Approximate values from a learned model for possibly hypothetical materials:

Task: estimate the ML-r2SCAN+U result for a neutral Sc vacancy (VSc) in ScTi₂O₄ (scandium titanium oxide) (space group Cmcm, orthorhombic) (under scandium-rich conditions).
Answer: formation energy 3.36 eV

Task: estimate the ML-r2SCAN+rVV10 result for melt-quenched amorphous copper-antimony-tellurium-selenium (16 at.% Cu, 60 at.% Sb, 7 at.% Te and 17 at.% Se) (remark: a learned potential made the glass).
Answer: formation energy 0.03 eV/atom

Q: What does ML-r²SCAN give for the Mn-Co-Al compound MnCoAl₅ (space group Cmcm, orthorhombic)?
A: The shear modulus is 77 GPa.

Q: What does ML-r²SCAN give for KY₂NbO₆ (potassium yttrium niobium oxide) (space group C2/m, monoclinic)?
A: The electron effective mass is 3.3 electron masses.